Estimated by a model fitted to DFT

Formula, Symmetry, Case, Theory, Remark, Result
bixbyite In2O3, Ia-3, Ca on In's site next to Ga on In's site, estimated HSE06, shallow levels aren't counted, trap level Et − Ev (0/1+) 0.42 eV
zinc-blende CdTe, -, (Li_i–As_Cd) defect complex, ML-HSE06, shallow levels aren't counted, trap level Et − Ev (0/2+) 0.75 eV
beta-Ga2O3, C2/m, Li on Ga's site next to a vacancy of Ga, ML-predicted HSE06, shallow levels aren't counted, trap level Et − Ev (1−/0) 1.77 eV
wurtzite AlN, #186, (O_N–La_Al) defect complex, surrogate HSE06, shallow levels aren't counted, trap level Et − Ev (1−/1+) 4.9 eV
low quartz (SiO2), -, (O_i–B_Si) defect complex, ML-predicted HSE06, shallow levels aren't counted, trap level Et − Ev (1−/0) 3.25 eV
monoclinic HfO2, #14, (N_O–N_O) defect complex, surrogate HSE06, shallow levels aren't counted, trap level Et − Ev (4+/6+) 0.49 eV
anatase TiO2, #141, (Cl_i–Ni_Ti) defect complex, surrogate HSE06, shallow levels aren't counted, trap level Et − Ev (1+/2+) 0.63 eV
sphalerite (ZnS), -, (Na_i–Fe_i) defect complex, surrogate HSE06, shallow levels aren't counted, trap level Et − Ev (2+/3+) 0.42 eV
diamond cubic Si, -, vanadium interstitial paired with the nickel interstitial, ML-HSE06, shallow levels aren't counted, trap level Et − Ev (1+/2+) 0.29 eV
cubic C, #227, (Li_i–v_C) defect complex, surrogate HSE06, shallow levels aren't counted, trap level Et − Ev (1−/0) 2.59 eV
wurtzite GaN, #186, (K_Ga–F_N) defect complex, estimated HSE06, shallow levels aren't counted, trap level Et − Ev (0/1+) 0.51 eV
InGaZnO4, P2/m, "Si on In's site next to interstitial F, an ordered alloy", surrogate HSE06, shallow levels aren't counted, trap level Et − Ev (1+/2+) 0.17 eV